These calculated values have been blurred a little, so none is exact.

We consider the v(Si)-Ge(Si) complex in Si, for which the approximate r2SCAN meta-GGA transition level above valence band (+2/+1) is about -0.2 eV.
Next is the H(i)-F(O) complex in hafnon (HfSiO4) (remark: the host may rearrange around F_O–H_i(-2); some electrons of F_O–H_i(-4) may be the host's own), where approximate PBE0 puts the transition level above valence band (-2/-4) at about 6.72 eV.
Checked the approximate HSE06 hybrid DFT transition level above valence band (+2/0) for the H(i)-H(i) complex in alpha-SnO (P4/nmm) and got 0.31 eV.
In this work, the transition level above valence band (0/-1) for the v(O)-Ti(Zr) complex in monoclinic ZrO2 at the approximate r2SCAN meta-GGA level is 2.9 eV.
Approximate PBE0 puts the transition level above valence band (0/-1) for F on O's site next to N on O's site in monoclinic ZrO2 (P21/c) at about 5.48 eV.
Question: For the Te(Si)-Sb(Si) complex in Si, what is the transition level above valence band (+1/0) in approximate HSE06 hybrid DFT? Answer: about 1.06 eV.
Evaluating the transition level above valence band (+2/+1) for Mn on Ga's site next to interstitial Li in wurtzite GaN (P63mc) with approximate HSE06 hybrid DFT gives about 0.50 eV.
This section concerns the H(i)-Mg(Si) complex in 4H-SiC (P6_3mc), whose transition level above valence band (0/-1) in approximate HSE06 hybrid DFT is 0.39 eV.
